Task: estimate the ML-r2SCAN shifted to the HSE06 gap result for K₂Na₂CrSO₈ (Pbcn, #60).
Answer: direct optical absorption onset E_onset at 10 μm⁻¹ 4.63 eV

Task: estimate the ML-DFT-r2SCAN result for Sc₂Ni₃AgGe₄ (P4̄m2, #115).
Answer: minimum Drude plasma frequency over polarization directions 4.44 eV

Q: What does ML-r2SCAN+SOC give for C6O2F4 (P21/c)?
A: The r²SCAN bandgap including SOC is 2.01 eV.

Task: estimate the ML-r2SCAN+rVV10 result for S₁₄H₉F₅N₂O₂ (C2/m, #12).
Answer: electron DOS effective mass 4.9 m_0